Estimated by a model fitted to DFT

formula; space group; case; functional; result
monoclinic Hf1 O4 Zr1; Pc, No. 7; titanium substitutional on hafnium adjacent to an iron substitutional on zirconium, an ordered alloy; surrogate HSE06; association energy (neutral defects, positive = bound) 0.18 eV
rutile GeO2; P4_2/mnm, No. 136; tantalum substitutional on germanium adjacent to a phosphorus substitutional on germanium; ML-estimated HSE06; association energy (P(Ge) (q = -1) + Ta(Ge) (q = +1) -> (P(Ge)–Ta(Ge)) (q = 0), positive = bound) 1.2 eV